Neural-network predictions for known or invented materials (not calculations):

Calculations on O8P2ScTl3 [P-3m1, trigonal] with ML-r2SCAN meta-GGA yield an effective mass of holes of 2.37 m_e.
Calculations on La3In on GaN(0001) with ML-r2SCAN meta-GGA yield an interface energy of -0.27 J m⁻².
With ML-r2SCAN meta-GGA, we obtain for Bi3S4Se8Y5 [Cc, monoclinic] an ε_∞ of 9.3.
With an ML model of the study of adsorption in HSE06 (starting from r²SCAN's structures), we obtain for Cu4Pt(211) surface [Im-3m, cubic] a HSE06 ΔE_ads(H) of -0.56 eV.
Calculations on Sr6Al3Zn2In3Ge2 [C2] with ML-r2SCAN meta-GGA yield a predicted energy band gap of 0.00 eV.
With ML-r²SCAN and HSE06, we obtain for Al2MnOS3 [P1, triclinic] an ε_∞ of 4.17.
With ML-r²SCAN with HSE06 band edges, we obtain for interstitial Cd in YCd2SbO6 [R3] (in the growth that favours it most) (remark: further charges may be stable) a defect formation energy at mid-gap of 0.68 eV.
Calculations on YInO3/Ba0.5Sr0.5TiO3 on BaTiO3(001) with an ML model of a dielectric-dependent hybrid + SOC (remark: this method failed a lab check) yield a conduction band offset of Ba0.5Sr0.5TiO3 with respect to YInO3 of -1.39 eV.
With ML-r2SCAN meta-GGA, we obtain for amorphous Y68La29Hf3 oxide (remark: a learned potential made the glass) a DC dielectric constant of 20.6.
Calculations on In3N20O56Pt [C2, monoclinic] with ML-HSE06 hybrid DFT yield a predicted energy band gap of 2.25 eV.
With ML-r2SCAN meta-GGA, we obtain for Mg5YFe6 [P41] a formation energy from the elements of 0.16 eV per atom.
Calculations on Al2B9FeNiV2(110) surface [I-4m2, tetragonal] with ML-r2SCAN meta-GGA yield an E_surf of 2.19 J m⁻².
With ML-r²SCAN+rVV10, we obtain for Ni3Te8V5 [Pm, monoclinic] a shear modulus of elasticity of 31.1 GPa.
Calculations on B4C16IrN16Zn [C2/m, monoclinic] with ML-r²SCAN+rVV10 yield a formation energy from the elements of 0.25 eV per atom.
With ML-r²SCAN+rVV10 with HSE06 band edges, we obtain for ZrO2(210) (polar orthorhombic hafnia structure) covered by Sb(0001) a barrier height Φ_Bn of 2.46 eV.
With an ML model of a dielectric-dependent hybrid + SOC, we obtain for the BaTiO3/La0.5Bi0.5ScO3 heterojunction on a (001) BiScO3 substrate (remark: this method failed a lab check) a valence band offset of BaTiO3 with respect to La0.5Bi0.5ScO3 of -0.56 eV.